Calculated results with some random noise added

formula & space group & system & functional & remark & result \\
\hline
rutile SnO$_2$ & P4$_2$/mnm & Ta interstitial migration, +3 charge state & approximate DFT (r2SCAN) & At the lowest form or the saddle a carrier is only weakly bound, and spreads over much of the supercell & migration barrier (within the (0 0 1) plane) 1.56 eV \\
hexagonal GaN & - & defect pair of C replacing N and Li in an interstitial position (C$_{\mathrm{N}}$–Li$_{\mathrm{i}}$) & approximate hybrid DFT (HSE06) & - & binding energy (positive if they attract) (between neutral defects) 3.47 eV \\
fluorite-type CoSi$_2$ & Fm-3m & V$_{\mathrm{Co}}$-mediated Ag$_{\mathrm{Co}}$ diffusion & approximate DFT (r2SCAN) & - & migration barrier (in all three dimensions) 2.59 eV \\
LiTaO3 & R3c & Ar migration by the interstitial mechanism, rhombohedral, charge 0 & approximate DFT (r2SCAN) & - & migration barrier (in all three dimensions) 2.65 eV \\